Estimates from a network trained on simulations for known or invented materials:

Calculations on monoclinic NiWO$_{4}$(010)/orthorhombic Si$_{2}$CN$_{4}$(100) with ML-r²SCAN+rVV10 (remark: this method failed a lab check) yield a work of separation W$_{sep}$ of 1.24 J/m^2.
With ML-r2SCAN, we obtain for amorphous Si85Ti15 oxide (remark: a learned potential made the glass) a formation energy of -2.94 eV per atom.
Calculations on trigonal CaZn$_{2}$P$_{2}$(0001)/hexagonal Mg(0001) with ML-r²SCAN+rVV10 (remark: this method failed a lab check) yield a work of separation W$_{sep}$ of 1.00 J/m^2.
With ML-r²SCAN+D4, we obtain for α-Bi$_{2}$B$_{8}$O$_{15}$ (remark: without LO-TO splitting) a highest phonon wavenumber at q = 0 (without LO–TO splitting) of 1567 1/cm.
Calculations on BaNb2O4 (space group Pnnm) with ML-PBEsol yield a rigidity modulus of 73 GPa.
With ML-r2SCAN, we obtain for Ti$_{7}$WCo$_{16}$Si$_{8}$ (space group Fm$\bar{3}$m) a predicted band-gap energy of 0.00 eV.
Calculations on ordered Hf$_{0.5}$Ti$_{0.5}$C (012) (space group Pnma) with ML-r2SCAN yield an E$_{surf}$ of 2.40 J/m^2.
With ML-r2SCAN, we obtain for a-Al$_{15}$Se$_{58}$S$_{27}$ (remark: a learned potential made the glass) a total dielectric constant (electronic + ionic) of 7.9.
With ML-r²SCAN+rVV10, we obtain for 2L-Sn$_{3}$TeI$_{7}$ (remark: this method failed a lab check) an ideal work of separation of 0.230 J/m^2.
Calculations on La-doped hcp-Co at 600 K with ML-r2SCAN yield a Gibbs free energy of grain boundary segregation of -1.81 eV.
Calculations on a Hf$_{3}$Tl/a-Al$_{2}$O$_{3}$ gate stack with ML-r2SCAN (remark: a learned potential made the glass; this method failed a lab check) yield an effective work function of 3.76 eV.
With ML-r2SCAN, we obtain for ScTa$_{2}$SiN$_{2}$ (space group P6$_{3}$/mmc) a heat of formation of -1.21 eV per atom.